According to ML-DFT (r2SCAN), Sc₄VNb₃N₈ (R3̄m, no. 166) has an E_f of -1.75 eV per atom.

According to ML-DFT (r2SCAN), LaCeO₂ (R3̄m, no. 166) has an estimated bandgap of 0.00 eV.

According to an ML model of a dielectric-dependent hybrid + spin-orbit coupling, the interface of SrZrₓTi₁₋ₓO₃ (x = 0.75) with NaTaₓSb₁₋ₓO₃ (x = 0.5), (001) orientation, at the in-plane lattice constant of Sr₀.₅Pb₀.₅HfO₃ (remark: this method failed a lab check) has a valence band offset of SrZr₀.₇₅Ti₀.₂₅O₃ with respect to NaTa₀.₅Sb₀.₅O₃ of 0.07 eV.

At the ML-DFT (r2SCAN) level, Sr₅Y₃₅Ru₈Rh₃₂ (I222, no. 23) shows an estimated bandgap of 0.00 eV.

At the ML-DFT (r2SCAN) level, a neutral Ag vacancy defect in AlGa₆Ag₃S₁₂ (P1̄, no. 2) (Ag-rich growth conditions) shows an E_form of 1.17 eV.

According to ML-r2SCAN+rVV10 with HSE06 band edges, the Re (0001)/YVO₄ (110) interface has a Schottky barrier to the conduction band of 0.45 eV.

According to ML-r2SCAN+rVV10 with HSE06 band edges, a VSe₂ contact to single-layer WSe₂ (remark: this method failed a lab check) has a Schottky barrier to the conduction band of 1.56 eV.

According to an ML model of the study of adsorption in HSE06 (starting from r2SCAN's structures), Y₄Pd₃Si (001) (Pmm2, no. 25) has an OH adsorption energy (HSE06) of -1.93 eV.

At the ML-DFT (r2SCAN) level, Sr₄PdSn (P4₂/ncm, no. 138) shows an E_f of -0.54 eV per atom.

At the ML-DFT (r2SCAN) level, Hf₃Ni₄Sb₄ (I4̄2m, no. 121) (T = 300 K) shows a lattice contribution to thermal conductivity in the isotopically pure limit of 8.8 W m-1 K-1.

At the ML-GW (G₀W₀@r2SCAN) level, Ca₂CuTeO₆ (C2/m, no. 12) shows an estimated bandgap of 2.95 eV.

At the ML-r2SCAN with HSE06 band edges level, a Sb substitutional on Ge in Mg₂SnGeP₄ (I4̄, no. 82) (remark: further charges may be stable) shows a (0/+) CTL above the VBM of 1.69 eV.

At the ML-DFT (r2SCAN) level, BaSeF₆ (C2, no. 5) shows an estimated bandgap of 5.09 eV.

According to ML-DFT (r2SCAN), Bi₂GeS₄ (R3m, no. 160) has an ε_inf of 15.2.

At the ML-DFT (r2SCAN) level, amorphous Fe64B24Co12 (remark: a learned potential made the glass) shows a density ρ of 7.42 g cm⁻³.

At the ML-DFT (r2SCAN) level, amorphous Al₀.₄₃Si₀.₃₂Y₀.₂₅O₁.₆₆ (remark: a learned potential made the glass) shows a form. energy of -3.24 eV per atom.

According to ML-DFT (r2SCAN), WCuAl₂ (Cmmm, no. 65) has an estimated bandgap of 0.00 eV.

At the ML-r2SCAN+rVV10 with HSE06 band edges level, P63/mmc NiAs(10-10) on P63/mmc BN(0001) (remark: this method failed a lab check) shows a Schottky barrier to the conduction band of 3.56 eV.

According to ML-r2SCAN with HSE06 band edges, ZrGe2 on SiGe(001) (remark: this method failed a lab check) has a Schottky barrier to the conduction band of 0.58 eV.

According to ML-DFT (r2SCAN), Ti₄Nb₄Al (Fmmm, no. 69) has a plasma energy of 3.13 eV.

According to ML-DFT (r2SCAN), Mg₃Au₂ (022̄1) (P3̄m1, no. 164) has a vacuum work function of 3.72 eV.

At the ML-DFT (r2SCAN) level, largely disordered Y3Pt on amorphous Al2O3 (remark: a learned potential made the glass; this method failed a lab check) shows an effective metal work function of 3.30 eV.

At the ML-r2SCAN with HSE06 band edges level, a Li substitutional on Zn in ZnSiAs₂ (I4̄2d, no. 122) (remark: further charges may be stable) shows a (-/0) CTL above the VBM of 0.03 eV.

According to ML-r2SCAN+rVV10, ordered Sr₀.₈Ca₀.₂O (R3̄m, no. 166) has a rigidity modulus of 65 GPa.